Neural-network predictions for real and hypothetical materials (not calculations)

amorphous Zn28.8Al16.9O54.2
functional: ML-r2SCAN+rVV10
remark: a learned potential made the glass
Young's modulus (Y): 102 GPa